Surrogate-model predictions

Formula, Case, Theory, Result
MoS2, "mobile interstitial Ru in the +3 charge state, bulk 2H", surrogate r2SCAN, long-range migration barrier 1.43 eV
cubic BN, "Au interstitial, q = +1", estimated r2SCAN, migration barrier 1.33 eV